Estimated by a model fitted to DFT

bixbyite In$_{2}$O$_{3}$, Si at the In position paired with Mn in an interstitial position; ML-predicted HSE06; complex binding energy for Si$_{\mathrm{In}}^{+1}$ + Mn$_{\mathrm{i}}^{+3}$ ⇌ (Si$_{\mathrm{In}}$–Mn$_{\mathrm{i}}$)$^{+4}$ (energy cost of separating the pair): 0 eV
HfO$_{2}$ in Pca2$_{1}$, orthorhombic, Al at the Hf position paired with Nb at the Hf position; ML-estimated HSE06; complex binding energy for neutral defects (energy cost of separating the pair): 3.21 eV
hexagonal GaN, Fe at the Ga position paired with Ni in an interstitial position; surrogate HSE06; complex binding energy for Fe$_{\mathrm{Ga}}^{0}$ + Ni$_{\mathrm{i}}^{0}$ ⇌ (Fe$_{\mathrm{Ga}}$–Ni$_{\mathrm{i}}$)$^{0}$ (energy cost of separating the pair): 0.52 eV
3C-SiC in F-43m, Ba on Si's site next to N on C's site; ML-HSE06; complex binding energy for Ba$_{\mathrm{Si}}^{-1}$ + N$_{\mathrm{C}}^{+1}$ ⇌ (Ba$_{\mathrm{Si}}$–N$_{\mathrm{C}}$)$^{0}$ (energy cost of separating the pair): 1.98 eV